Estimated by a model fitted to DFT

Within ML-estimated HSE06, a complex of aluminum replacing a silicon atom and magnesium replacing a carbon atom in 3C-SiC in F-43m (remark: shallow levels aren't counted) is found to have a +2/+1 level relative to the VBM of 0.45 eV.

An extra Li atom between lattice sites immediately neighbouring one Fe atom in place of a host Al atom in theta-Al2O3 was studied in estimated HSE06 (remark: shallow levels aren't counted), where its transition level above valence band (+2/+1) equals 0.23 eV.

The W_Hf substitutional defect as a nearest neighbour of an extra Cr atom between lattice sites in HfO2 in Pca21 was studied in ML-predicted HSE06 (remark: shallow levels aren't counted), where its -1/-2 level, VBM-referenced equals 4.88 eV.